* Nb3Au on In2AsP(001): ML-r2SCAN interface energy per unit area 0.1 J/m²
* film of Zr5Si3 on F-terminated diamond(110): ML-r2SCAN interface energy per unit area -3.6 J/m²
* film of RhGe on GaSb(001): ML-r2SCAN interface energy per unit area 0.7 J/m²
* film of CuS on CdSe(0001): ML-r2SCAN interface energy per unit area 0.5 J/m²
* film of La3Sn7 on Cd2SeTe(110): ML-r2SCAN interface energy per unit area -0.4 J/m²
* CoSi2 on Cd2SeTe(001): ML-r2SCAN interface energy per unit area 1.6 J/m²
* film of V3Ir on c-BN(001): ML-r2SCAN interface energy per unit area 3.7 J/m²
* film of PtGe2 on O-terminated diamond(111): ML-r2SCAN interface energy per unit area -2.7 J/m²
* Ag3Sb on β-Ga2O3(-201): ML-r2SCAN interface energy per unit area 1.1 J/m²
* YSn3 on diamond(001): ML-r2SCAN interface energy per unit area 3.8 J/m²
* SnP3 on AlN(10-10): ML-r2SCAN interface energy per unit area 1.9 J/m²
* HfNi2Ga on AlN(0001): ML-r2SCAN interface energy per unit area 1.8 J/m²
* film of Sc5Si3 on InAs(001): ML-r2SCAN interface energy per unit area -0.6 J/m²
* film of Sr on H-terminated diamond(001): ML-r2SCAN interface energy per unit area 0.5 J/m²
* film of Cr3Si on Ge(001): ML-r2SCAN interface energy per unit area 2.0 J/m²
* YIn3 on Ga2AsP(001): ML-r2SCAN interface energy per unit area 0.2 J/m²
* film of TiNi on Ge(001): ML-r2SCAN interface energy per unit area 0.2 J/m²
* film of YIr on 4H-SiC(0001): ML-r2SCAN interface energy per unit area 1.3 J/m²
* film of TiN on 6H-SiC(0001): ML-r2SCAN interface energy per unit area 1.1 J/m²
* film of Nb3Rh on Si(110): ML-r2SCAN interface energy per unit area -0.1 J/m²
* film of RuB2 on CdSe(0001): ML-r2SCAN interface energy per unit area 1.5 J/m²
* LaSi2 on α-Ga2O3(0001): ML-r2SCAN interface energy per unit area -3.5 J/m²
* film of Fe on BeTe(110): ML-r2SCAN interface energy per unit area 3.6 J/m²
* TiFe2Ga on GaN(10-10): ML-r2SCAN interface energy per unit area 1.3 J/m²